Estimates from a network trained on simulations for known or invented materials (not calculations):

Calculations on amorphous Ti42Ta36Te22 oxide with ML-r²SCAN (remark: a learned potential made the glass) yield an ε(0) of 22.9.
With ML-r²SCAN, we obtain for amorphous Ta$_{2}$O$_{5}$–SiO$_{2}$–Nb$_{2}$O$_{5}$ (75.7 mol% Ta$_{2}$O$_{5}$, 19.8 mol% SiO$_{2}$, 4.5 mol% Nb$_{2}$O$_{5}$) (remark: a learned potential made the glass) an ε(0) of 16.6.
With ML-r²SCAN, we obtain for amorphous Ge$_{30}$Te$_{34}$S$_{36}$ (at.%) (remark: a learned potential made the glass) an ε(0) of 13.0.
Calculations on amorphous ZnO–Ga$_{2}$O$_{3}$–In$_{2}$O$_{3}$ (74.2 mol% ZnO, 19.5 mol% Ga$_{2}$O$_{3}$, 6.3 mol% In$_{2}$O$_{3}$) with ML-r²SCAN (remark: a learned potential made the glass) yield an ε(0) of 12.6.
Calculations on amorphous (SnO$_{2}$)$_{0.531}$(HfO$_{2}$)$_{0.427}$(Al$_{2}$O$_{3}$)$_{0.042}$ with ML-r²SCAN (remark: a learned potential made the glass) yield an ε(0) of 15.7.
With ML-r²SCAN, we obtain for amorphous Sb58Al32Zn10 oxide (remark: a learned potential made the glass) an ε(0) of 12.6.
With ML-r²SCAN, we obtain for amorphous Ni55Zr31Si14 oxide (remark: a learned potential made the glass) an ε(0) of 14.5.
With ML-r²SCAN, we obtain for amorphous Sb32As15S46Te7 (remark: a learned potential made the glass) an ε(0) of 21.3.
Calculations on amorphous B$_{2}$O$_{3}$–La$_{2}$O$_{3}$ (72 mol% B$_{2}$O$_{3}$, 28 mol% La$_{2}$O$_{3}$) with ML-r²SCAN (remark: a learned potential made the glass) yield an ε(0) of 9.9.
With ML-r²SCAN, we obtain for amorphous La$_{0.94}$Si$_{0.06}$O$_{1.23}$N$_{0.2}$ (remark: a learned potential made the glass) an ε(0) of 27.0.
With ML-r²SCAN, we obtain for amorphous Ta63Si23Zr14 oxide (remark: a learned potential made the glass) an ε(0) of 13.9.
Calculations on amorphous Y53La20Ge18Rh9 oxide with ML-r²SCAN (remark: a learned potential made the glass) yield an ε(0) of 18.2.
Calculations on amorphous Si$_{0.96}$Ge$_{0.04}$O$_{1.5}$N$_{0.33}$ with ML-r²SCAN (remark: a learned potential made the glass) yield an ε(0) of 4.61.
Calculations on amorphous Zr$_{14}$Ge$_{21}$As$_{29}$S$_{36}$ (at.%) with ML-r²SCAN (remark: a learned potential made the glass) yield an ε(0) of 16.1.
With ML-r²SCAN, we obtain for amorphous Al52Hf38Si10 oxynitride with 33% N (remark: a learned potential made the glass) an ε(0) of 13.7.
Calculations on amorphous Ti50B24Si19Nb7 oxide with ML-r²SCAN (remark: a learned potential made the glass) yield an ε(0) of 12.6.